Surrogate-model predictions

[surrogate r²SCAN+rVV10] orthorhombic Ag3AsS4(010) grown on monoclinic LaNbO4(22-1): work of separation per unit area = 0.74 J/m^2
[surrogate r²SCAN+rVV10] TiAl(101) on NaF(110) (rock salt structure) (remark: this method failed a lab check: a work of adhesion's change between two substrates): interface separation energy = 0.77 J/m^2
[surrogate r²SCAN+rVV10] face-centered cubic Al(110) grown on cubic SrF2(111) (remark: this method failed a lab check: work of separation): work of separation per unit area = 0.44 J/m^2
[surrogate r²SCAN+rVV10] P63/m Si3N4(0001) on R-3m RbLaO2(0001): work of separation per unit area = 0.87 J/m^2
[surrogate r²SCAN+rVV10] NaCl-type TbAs(100) grown on tetragonal Cs2HgO2(110) (remark: this method failed a lab check: work of separation): work of separation per unit area = 0.72 J/m^2
[surrogate r²SCAN+rVV10] hexagonal Co(0001) grown on foordite SnNb2O6(001) (remark: this method failed a lab check: work of separation): work of separation per unit area = 1.54 J/m^2
[surrogate r²SCAN+rVV10] tetragonal Ta2B(101) grown on tetragonal Y2BiO2(103): work of separation per unit area = 2.39 J/m^2
[surrogate r²SCAN+rVV10] Pm-3m VIr3(111) on Fd-3m SrPd2(111): work of separation per unit area = 2.92 J/m^2
[surrogate r²SCAN+rVV10] cubic Nb3Ge(100) grown on tetragonal Zr9S2(101): work of separation per unit area = 3.8 J/m^2
[surrogate r²SCAN+rVV10] orthorhombic Zr3AlN(001) grown on tetragonal Pt2Si(100): work of separation per unit area = 3.62 J/m^2
[surrogate r²SCAN+rVV10] cubic Pd3Sn(110) grown on rhombohedral CuAlO2(01-12) (remark: this method failed a lab check: work of separation): work of separation per unit area = 1.33 J/m^2
[surrogate r²SCAN+rVV10] Immm Nb3B4(001) on Cmcm Fe3Al2Si4(021): work of separation per unit area = 3.96 J/m^2
[surrogate r²SCAN+rVV10] film of CuPd(110) on SrMoO3(110) (remark: this method has passed no lab check, and failed one on pairs that react): interface separation energy = 1.67 J/m^2
[surrogate r²SCAN+rVV10] rhombohedral RbTbSe2(10-14) grown on rhombohedral RbNdSe2(10-14): work of separation per unit area = 0.96 J/m^2
[surrogate r²SCAN+rVV10] cubic Na2Se(111) grown on C54 RuAl2(101): work of separation per unit area = 0.54 J/m^2
[surrogate r²SCAN+rVV10] W5Si3-type V5Si3(110) grown on cubic Cu3Au(111): work of separation per unit area = 3.55 J/m^2